Approximate values: calculated results with some random noise added.

Next is Al for Si in plane 2 (site 2, with 1 Ti, 2 Ge and 2 Si as neighbours) at a contact of amorphous Ti0.50(Si,Ge)0.50 on Si0.5Ge0.5, sample 2, where approximate HSE06 (VASP, unrelaxed) puts the dopant segregation energy referenced to the bulk at -0.96 eV.
The approximate r²SCAN+rVV10 with HSE06 band edges prediction for the Ev(MoS2) - Ev(CdTe) of rhombohedral MoS2 (0001) on cubic CdTe (111)B is 0.6 eV.
Checked the approximate HSE06 + spin-orbit coupling Ev(GaSb) - Ev(In0.125Al0.125Ga0.75As0.5Sb0.5) for a GaSb/In0.125Al0.125Ga0.75As0.5Sb0.5 heterostructure on InP0.875Sb0.125(001) and got 0.39 eV.
Our approximate r2SCAN estimate of the site energy when replacing gallium in the second atomic layer of GaAs, with the main interface site taken as zero for a substitutional Al impurity (Ga or In site) at the In0.5Ga0.5P/GaAs(001) interface (sheet concentration of 1.56×10¹⁴ atoms/cm²) is about 0.09 eV.
This section concerns As substituting for Ge in an amorphous Ti0.50(Si,Ge)0.50 contact film on Si0.5Ge0.5 (sample 7, site 3, 1 Ti and 3 Si neighbors), whose electron Schottky barrier shift ΔφBn in approximate r²SCAN (VASP, unrelaxed, k points: 4) is -0.08 eV.
The approximate r²SCAN (VASP, relaxed, spin orbit: False) data give the dopant segregation energy referenced to the bulk for sample 4 of the contact of amorphous Ni0.50Si0.50 on silicon with Si replaced by In at plane 3, site 2 (4 Si neighbours) as -0.40 eV.
[approximate r2SCAN] The ΔE_seg (Si0.75Ge0.25 bulk → interface) for substitutional Be on Ge or Si sites at the Si0.75Ge0.25/Si(001) interface (sheet concentration of 1.69×10¹⁴ atoms/cm²) (remark: the alloy is an ordered stand-in) is about 0.1 eV.
Approximate HSE06 predicts the pair binding energy ((F_O–Hf_Ge)⁺¹ from F_O⁺¹ + Hf_Ge⁰, energy released on pairing) for Hf substituting for Ge complexed with F substituting for O in alpha-quartz germanium oxide (P3_121) to be 0.14 eV.
With the approximate r²SCAN+rVV10 with HSE06 band edges functional, the Ec(PtSe2) - Ec(ZrSe3) for PtSe2/ZrSe3 bilayer works out to about 0.51 eV.
Turning to a N vacancy complexed with Ga substituting for Al in aluminium nitride, the approximate r2SCAN pair binding energy ((Ga_Al–V_N)⁺² from Ga_Al⁰ + V_N⁺², energy released on pairing) amounts to -0.1 eV.
Applied to Au-vacancy-assisted migration of Au-site Pt in gold, approximate r2SCAN gives the diffusion activation energy as 1.49 eV.
Going by approximate r2SCAN, the grain boundary segregation energy per defect for a (10-11) ruthenium grain boundary doped with O interstitially in void 2 and substitutionally on the tightly packed Ru site should be about -1.83 eV.
Density functional theory with approximate HSE06 + spin-orbit coupling puts the Ec(GaSb) - Ec(In0.5625Ga0.4375As0.5Sb0.5) for In0.5625Ga0.4375As0.5Sb0.5/GaSb on GaSb(110) at about 0.37 eV.
Density functional theory with approximate HSE06 puts the pair binding energy (neutral defects, energy released on pairing) for a vacancy of Si next to a vacancy of Si in 4H-SiC (P63mc) (remark: v_Si–v_Si(0) can rearrange into a lower defect; v_Si can rearrange into a lower defect) at about 0.62 eV.
The table lists the approximate PBE0 pair binding energy ((Al_Ga–Li_Ga)⁻² from Al_Ga⁰ + Li_Ga⁻², energy released on pairing) for Li substituting for Ga complexed with Al substituting for Ga in monoclinic gallia as -0.22 eV.
In the case of PtSeS/MoSe2 bilayer, the Ec(PtSeS) - Ec(MoSe2) from approximate r²SCAN+rVV10 with HSE06 band edges is about -0.89 eV.
